Estimates for ideal, clean interfaces

{"formula": "Ta₃B₂(110) (P4/mbm) on CrSi₂(101̄0) (P6₂22)", "xc": "estimated r²SCAN+rVV10", "remark": "this method failed a lab check: work of separation", "work of interfacial separation [J/m^2]": 4.74}
{"formula": "Ir₃Ge₇(110) (Im3̄m) on LaZn(110) (Pm3̄m)", "xc": "estimated r²SCAN+rVV10", "work of interfacial separation [J/m^2]": 2.71}
{"formula": "ThGe(100) (Fm3̄m) on YGe(111) (Cmcm)", "xc": "estimated r²SCAN+rVV10", "work of interfacial separation [J/m^2]": 1.55}
{"formula": "TaTe₄(100) (P4/mcc) on GdVO₄(100) (I4₁/amd)", "xc": "estimated r²SCAN+rVV10", "remark": "this method failed a lab check: work of separation", "work of interfacial separation [J/m^2]": 0.41}